Estimates for ideal, clean interfaces

P63/mmc Er(0001) on F-43m YNiSb(110) | ML-r²SCAN+rVV10 (remark: this method failed a lab check: work of separation) | work of separation: 2.4 J/m²
P63/mmc Ru(10-11) on Pnnm RuSb2(110) | ML-r²SCAN+rVV10 (remark: this method failed a lab check: work of separation) | work of separation: 2.7 J/m²